Estimates from a network trained on simulations (not simulated directly)

Within ML-r²SCAN+rVV10 shifted to the HSE06 gap, Rb4Cu2BiSb (rubidium copper bismuth antimonide) (Amm2, No. 38) is found to have a refractive index at long wavelengths of 2.60.

Within ML-r²SCAN+rVV10, tetragonal TaO2 (110) with an orthorhombic Ag3Sn (100) overlayer, fit 2 is found to have a contact potential of 0.74 eV.

intermetallic Bi6CuZn5 (P312, No. 149) was studied in ML-r²SCAN, where its reflectance (633 nm) equals 66.5 %.

Within ML-r²SCAN, intermetallic ScLa2Rh (R-3m, No. 166) is found to have a plasmonic quality −ε1/ε2 at 633 nm of 0.22.